Estimates, from a fitted model

Each compound, then its ML-estimated formation enthalpy per atom [eV/atom]
PuIn₄: -0.35